Estimated by a model fitted to DFT

When the MgO (110) (rock salt structure)–Ni (001) interface is calculated with ML-r2SCAN+rVV10 (remark: this method failed a lab check: a work of adhesion's change between two substrates), the reversible work per unit area to separate the interface into two free surfaces is 2.36 J/m².
When Fe(110) on YSi(111) (CrB structure) is calculated with ML-r2SCAN+rVV10 (remark: this method has passed no lab check, and failed one on pairs that react), the reversible work per unit area to separate the interface into two free surfaces is 3.13 J/m².